Approximate values: calculated results with some random noise added.

At the approximate HSE06 level, the pair binding energy (energy released on pairing) for neutral defects for C on Ge's site next to In on Ge's site in diamond-cubic Ge (Fd-3m) is 0.42 eV.
For the Te–H complex (Te_As–H_i) in zincblende GaAs (F-43m), approximate HSE06 gives the pair binding energy (energy released on pairing) for neutral defects as 1.79 eV.
For a system consisting of the Li–Li complex (Li_Zn–Li_i) in zincite (ZnO) (remark: Li_Zn probably holds its hole too weakly here), the approximate PBE0 pair binding energy (energy released on pairing) for Li_Zn¹⁻ + Li_i¹⁺ -> (Li_Zn–Li_i)⁰ is 0.32 eV.
For the VBO (MnSe relative to BaSrTi2O6) of I4mm BaSrTi2O6(110) [perovskite (100)] covered by Fm-3m MnSe(100), approximate r²SCAN+rVV10 with HSE06 band edges yields about 3.1 eV.
The approximate HSE06 value of the migration barrier within the (0 0 1) plane for interstitial Au (Au_i) diffusion in hexagonal La2O3 (charge state -1) (remark: In r2SCAN a form with the displaced host atom further from the guest, or the host further rearranged, lies up to 0.2 eV below the lowest compact form) is about 1.19 eV.
With approximate HSE06 + SOC, the CBO (InP relative to In0.625Ga0.375As0.6875P0.3125) for the In0.625Ga0.375As0.6875P0.3125/InP heterojunction, strained to InP (001) is about 0.26 eV.
The approximate r2SCAN number for the minimum computed energy of the pair at 4.37 Å relative to the pair at its shortest separation (total charge +2) of the Hf–Zr complex (Hf_Al–Zr_Al) in wurtzite AlN is -0.3 eV.
With the approximate r2SCAN functional, the energy change on moving the impurity from bulk germanium to the interface for Cl as an interstitial at the interface of Ge on Si(110) (0.8×10¹⁴ per cm²) (remark: another sort of site lies lower) works out to about -0.01 eV.
Applied to the C impurity in Pt at T = 700 K, approximate r2SCAN gives the E_seg at the most stable site as -0.70 eV.
Estimated electron SBH shift for In for Si in plane 2 (site 4, with 1 Ti and 4 Si as neighbours) at a contact of amorphous Ti0.50Si0.50 on Si, sample 7 (approximate r²SCAN (VASP, relaxed, spin orbit: False)): about 0.1 eV.
In this work, the bulk-to-site segregation energy for Sb for Si in plane 1 (site 2, with 1 Ti and 4 Si as neighbours) at a contact of amorphous Ti0.50Si0.50 on Si, wide sample 9 at the approximate HSE06 (Ansatz, unrelaxed, spin orbit: False) level is -0.65 eV.
